ML estimates for possibly hypothetical materials (not simulated directly):

ML-r2SCAN+rVV10 with HSE06 band edges predicts that a H interstitial in ordered In0.5Al0.5As [I-42d, #122] (growth conditions most conducive to defect formation) (remark: further charges may be stable) has a defect formation energy of the +1 charge state for EF at the valence band edge of 1.13 eV.
ML-r2SCAN with HSE06 band edges predicts that a Si substitutional on Ta in O7Ta2Zn2 [C2/c, #15] (growth conditions most conducive to defect formation) (remark: further charges may be stable) has a defect formation energy of the 0 charge state for EF at the valence band edge of 2.24 eV.